Q: What does ML-r2SCAN with HSE06 band edges give for Cl on O's site in SrV2O6 in Pbcn (in the growth that favours it most) (remark: further charges may be stable)?
A: The formation energy with Fermi level in mid gap is 1.13 eV.

Task: estimate the ML-r2SCAN+rVV10 result for monolayer GaSe on HfSiS.
Answer: unrelaxed work of separation 0.27 J/m²

Q: What does ML-r2SCAN+rVV10 give for amorphous Hf58Si35Al7 oxynitride with 27% N (remark: a learned potential made the glass)?
A: The density is 6.99 g/cm³.

Task: estimate the ML-DFT-r2SCAN result for La2YSc in C2/m, no. 12.
Answer: plasma frequency 2.68 eV

Q: What does ML-r2SCAN with HSE06's shift give for La-Zr-O glass (cation ratio La:Zr = 67:33) (remark: a learned potential made the glass; this method failed a lab check)?
A: The predicted Tauc gap is 5.14 eV.

Task: estimate the ML-DFT-r2SCAN result for amorphous ZrO2 covered by AgMg, with 7 interfacial O atoms per nm² (remark: a learned potential made the glass).
Answer: unrelaxed work of separation 4.12 J/m²

Task: estimate the ML-DFT-r2SCAN result for the CdS(0001)/PtAl2 interface.
Answer: interface energy 0.34 J/m²

Task: estimate the ML-DFT-r2SCAN result for the SrZnBi2 (116) surface in I4/mmm, no. 139.
Answer: surface energy 0.48 J/m2